{"compound": "Be5S4Se", "space_group": "I-4m2", "system": "temperature: 300", "method": "ML-r²SCAN+rVV10", "Tr(κ_L)/3 of the isotopically pure material at 300 K (BTE, r2SCAN functional) [W/(m K)]": 83}
{"compound": "amorphous Ta2O5-Al2O3-Bi2O3 (molar ratio 52:40:8)", "method": "ML-r²SCAN with HSE06's shift", "remark": "a learned potential made the glass; this method failed a lab check", "estimated E_g (Tauc) [eV]": 4.69}
{"compound": "amorphous SiO2-Ta2O5-MgO-TiO2 (molar ratio 67.1:17.6:10.6:4.7)", "method": "ML-r²SCAN", "remark": "a learned potential made the glass", "energy of formation (E_form) [eV/atom]": -2.93}
{"compound": "Gd2Al14Ga4As2Pd", "space_group": "Pm-3m", "method": "ML-r²SCAN", "estimated energy gap [eV]": 0.00}
{"compound": "BaRe2O8", "space_group": "P-3m1", "method": "ML-r²SCAN", "formation enthalpy [eV/atom]": -2.17}
{"compound": "junction between InP and AlSb, pseudomorphic on InP0.8125Sb0.1875(001)", "method": "ML-HSE06 + spin-orbit coupling", "remark": "this method failed a lab check", "CBO (AlSb − InP) [eV]": 0.80}
{"compound": "amorphous Ge62Hf38 oxynitride with 41% N", "method": "ML-r²SCAN with HSE06's shift", "remark": "a learned potential made the glass; this method failed a lab check", "estimated E_g (Tauc) [eV]": 3.54}
{"compound": "Ti4Al2Te4Se13", "space_group": "I4/mcm", "method": "ML-r²SCAN+rVV10", "effective mass of a hole (m*_h) [m_0]": 1.04}
{"compound": "BiGeTe3", "space_group": "R-3", "system": "neutral Ge vacancy (VGe), μ_Ge at the Ge-rich limit", "method": "ML-r²SCAN", "defect formation energy [eV]": 1.36}
{"compound": "BaLi2ScFeN3", "space_group": "R-3", "system": "neutral N vacancy (VN), μ_N at the N-rich limit", "method": "ML-r²SCAN", "defect formation energy [eV]": 3.01}
{"compound": "a-Ho0.7Si0.3O1.41N0.16/GaN interface", "method": "ML-r²SCAN with hybrid band edges", "remark": "a learned potential made the glass; this method failed a lab check; 4f levels left out", "conduction-edge offset (barrier for electrons) [eV]": 2.07}
{"compound": "LiLaSi", "space_group": "R-3", "system": "(11-23)-oriented surface", "method": "ML-r²SCAN", "vacuum work function [eV]": 2.94}
{"compound": "a-HfO2 with a crystalline W3TaN4 overlayer, with 7 O/nm² at the interface", "method": "ML-r²SCAN", "remark": "a learned potential made the glass", "work of adhesion W_ad for rigid separation [J/m²]": 4.09}
{"compound": "Cu2ZnGeS2Se2", "space_group": "C2", "system": "substitutional F impurity at the S site (FS)", "method": "ML-DD-RSH-CAM", "remark": "further charges may be stable", "ε(0/−) − E_v [eV]": 1.37}
{"compound": "SmPd2As2", "space_group": "I4/mmm", "method": "ML-r²SCAN", "intrinsic resistivity at 300 K [μΩ-cm]": 31.6}
{"compound": "Nb2AlC(0001) [P63/mmc]/BaMoO3(100) [Pm-3m] interface", "method": "ML-r²SCAN+rVV10", "remark": "this method failed a lab check", "W_sep [J/m²]": 3.29}